Approximate values from a learned model for known or invented materials

We ran ML-DFT (r2SCAN) on Ag₆Te₂Se (C2/m) and found that its absorption of a small sphere in water (700 to 1350 nm) is 2.77 μm²/μm³.
We ran ML-r2SCAN+rVV10 shifted to the HSE06 gap on ScY₃S₆ (P2₁/m) and found that its efficiency of an ideal solar cell 0.5 μm thick by direct absorption is 11.0 %.
We ran ML-r2SCAN+rVV10 on R-3m Th3N4(0001) on Fd-3m Ge(100), fit 3 and found that its shortest distance across is 1.93 Å.
We ran ML-DFT (r2SCAN) on Au2PdSi (Amm2) and found that its permittivity at 633 nm (ε1) is -2.3.
When Sc6AlLa (P4/mmm) is calculated with ML-DFT (r2SCAN), the volume is 24.9 Å³ per atom.
We ran ML-r2SCAN+rVV10 on SnHgTl₂I₄ (C2/m) and found that its minimum lattice thermal conductivity is 0.219 W/(m K).
We ran ML-r2SCAN+rVV10 on CuNa₂KS₂ (I4/mmm) and found that its electron mass (in the ab plane) is 0.52 m_e.
When SnNb₂Ta (P4/nmm) is calculated with ML-DFT (r2SCAN), the interband ε2 (1 eV) is 39.9.
We ran ML-DFT (r2SCAN) on ZnPt₂LaSi (P4/nmm) and found that its reflectance (450 nm) is 41.1 %.
We ran ML-r2SCAN+rVV10 on SnThI₆ (P3̄1c) and found that its minimum lattice thermal conductivity is 0.215 W/(m K).
We ran ML-DFT (r2SCAN) on FeMgCeGe₂ (I4̄m2) and found that its interband ε2 (1 eV) is 29.3.
When V₂TlPS₁₀ (P1) is calculated with ML-r2SCAN+rVV10 shifted to the HSE06 gap, the refractive index at 589 nm is 2.90.
We ran ML-DFT (r2SCAN) on BiGe2In5 (P-421m) and found that its longitudinal sound speed is 3.10 km/s.
We ran ML-r2SCAN+U and HSE06 on NiCu₂O₃ (Cmmm) and found that its highest polar longitudinal frequency is 630 cm-1.
We ran ML-DFT (r2SCAN) on Ca2Au3Cu (Pmm2) and found that its interband ε2 (0.5 eV) is 33.4.
When I-42d AgGaTe2(110) on I-42m Cu2ZnSiTe4(110), fit 3 is calculated with ML-r2SCAN+rVV10, the interface dipole is -0.12 eV.
When CuHg2S3 (Imm2) is calculated with ML-DFT (r2SCAN), the Young's modulus is 42.4 GPa.
We ran ML-DFT (r2SCAN) on AgNa₂AsO₄ (I4̄2m) and found that its predicted least direct gap is 2.19 eV.
We ran ML-DFT (r2SCAN) on Mo2FeSi2 (Pnnm) and found that its Debye temperature is 563 K.
We ran ML-DFT (r2SCAN) on InAsO4 (I41/amd) and found that its hole mass (in the ab plane) is 2.89 m_e.
We ran ML-DFT (r2SCAN) on Ga₄GeTe₇ (Pc) and found that its r2SCAN gap without the coupling is 1.14 eV.
When Cs3Bi7Se12 (Cm) is calculated with ML-r2SCAN and r2SCAN+rVV10, the reflectance below the gap is 0.283.
When C₂₁H₁₅FO₂S (P2₁) is calculated with ML-r2SCAN+rVV10 shifted to the HSE06 gap, the predicted onset above band gap is 0.039 eV.
We ran ML-r2SCAN+rVV10 shifted to the HSE06 gap on C₁₈H₃₂N₈O₂ (P1̄) and found that its direct absorption at 589 nm is 0.0 per μm.